ML-r2SCAN+rVV10 with HSE06 band edges gives ML PdS2 in contact with Sn(100) (remark: this method failed a lab check) an electron barrier of 0.48 eV. ML-r2SCAN+rVV10 with HSE06 band edges predicts that ML Bi2Se3 in contact with WSi2(110) (remark: this method failed a lab check) has an electron barrier of -0.74 eV. ML-r2SCAN+rVV10 with HSE06 band edges predicts that ML MoSSe (S side down) in contact with Ni(100) (remark: this method failed a lab check) has an electron barrier of 0.68 eV. ML-r2SCAN+rVV10 with HSE06 band edges predicts that ML PtS2 in contact with CoSi2(110) (remark: this method failed a lab check) has an electron barrier of 1.10 eV. ML-r2SCAN+rVV10 with HSE06 band edges gives ML ZrSe2 in contact with Zn(10-10) (remark: this method failed a lab check) an electron barrier of 0.26 eV. ML-r2SCAN+rVV10 with HSE06 band edges predicts that ML Sb2Te3 in contact with Cu3Au(111) (remark: this method failed a lab check) has an electron barrier of -0.26 eV. ML-r2SCAN+rVV10 with HSE06 band edges gives monolayer PtSe2 on Zn(0001) (remark: this method failed a lab check) an electron barrier of 0.61 eV. ML-r2SCAN+rVV10 with HSE06 band edges predicts that monolayer ZrS2 on RuAl(110) (remark: this method failed a lab check) has an electron barrier of 0.57 eV. ML-r2SCAN+rVV10 with HSE06 band edges predicts that ML HfS2 in contact with CoSi2(110) (remark: this method failed a lab check) has an electron barrier of 0.35 eV. ML-r2SCAN+rVV10 with HSE06 band edges predicts that monolayer SnSe on WSi2(110) (remark: this method failed a lab check) has an electron barrier of 0.58 eV. ML-r2SCAN+rVV10 with HSE06 band edges gives ML GaSe in contact with TiS2 (remark: this method failed a lab check) an electron barrier of 2.39 eV. ML-r2SCAN+rVV10 with HSE06 band edges predicts that monolayer MoSe2 on 1T-TaSe2 (remark: this method failed a lab check) has an electron barrier of 1.13 eV. ML-r2SCAN+rVV10 with HSE06 band edges predicts that ML Sb2Te3 in contact with Y(10-10) (remark: this method failed a lab check) has an electron barrier of 0.02 eV. ML-r2SCAN+rVV10 with HSE06 band edges gives monolayer SnS2 on NiTe2 (remark: this method failed a lab check) an electron barrier of 0.25 eV. ML-r2SCAN+rVV10 with HSE06 band edges predicts that ML phosphorene in contact with IrTe2 (remark: this method failed a lab check) has an electron barrier of 1.07 eV. ML-r2SCAN+rVV10 with HSE06 band edges gives monolayer h-BN on RuAl(110) (remark: this method failed a lab check) an electron barrier of 3.05 eV. ML-r2SCAN+rVV10 with HSE06 band edges predicts that ML MoSe2 in contact with Bi(0001) (remark: this method failed a lab check) has an electron barrier of 0.30 eV. ML-r2SCAN+rVV10 with HSE06 band edges gives ML GeSe in contact with Ni(111) (remark: this method failed a lab check) an electron barrier of 0.88 eV. ML-r2SCAN+rVV10 with HSE06 band edges predicts that ML PbI2 in contact with TaN(110) (remark: this method failed a lab check) has an electron barrier of 1.04 eV. ML-r2SCAN+rVV10 with HSE06 band edges predicts that ML MoSSe (S side down) in contact with ZrSiSe (remark: this method failed a lab check) has an electron barrier of 0.64 eV. ML-r2SCAN+rVV10 with HSE06 band edges predicts that ML h-BN in contact with HfN(100) (remark: this method failed a lab check) has an electron barrier of 0.75 eV. ML-r2SCAN+rVV10 with HSE06 band edges predicts that ML PdSe2 in contact with NbC(100) (remark: this method failed a lab check) has an electron barrier of 0.72 eV. ML-r2SCAN+rVV10 with HSE06 band edges predicts that ML BiOI in contact with TiSe2 (remark: this method failed a lab check) has an electron barrier of 0.63 eV. ML-r2SCAN+rVV10 with HSE06 band edges predicts that ML MoSSe (Se side down) in contact with Sn(101) (remark: this method failed a lab check) has an electron barrier of 0.88 eV. ML-r2SCAN+rVV10 with HSE06 band edges gives ML BiOCl in contact with Co(10-10) (remark: this method failed a lab check) an electron barrier of -0.36 eV. ML-r2SCAN+rVV10 with HSE06 band edges gives ML MoS2 in contact with Y(0001) (remark: this method failed a lab check) an electron barrier of 0.53 eV. ML-r2SCAN+rVV10 with HSE06 band edges gives monolayer SnS on Cd(0001) (remark: this method failed a lab check) an electron barrier of 0.73 eV. ML-r2SCAN+rVV10 with HSE06 band edges gives ML PtTe2 in contact with Zr(0001) (remark: this method failed a lab check) an electron barrier of 1.00 eV. ML-r2SCAN+rVV10 with HSE06 band edges predicts that ML BiOCl in contact with AuAl2(111) (remark: this method failed a lab check) has an electron barrier of -0.37 eV. ML-r2SCAN+rVV10 with HSE06 band edges predicts that ML Bi2Te3 in contact with NiAl(110) (remark: this method failed a lab check) has an electron barrier of -0.73 eV. ML-r2SCAN+rVV10 with HSE06 band edges gives monolayer WSe2 on Ag(110) (remark: this method failed a lab check) an electron barrier of 0.49 eV. ML-r2SCAN+rVV10 with HSE06 band edges gives monolayer Bi2Te3 on TaN(110) (remark: this method failed a lab check) an electron barrier of -0.68 eV.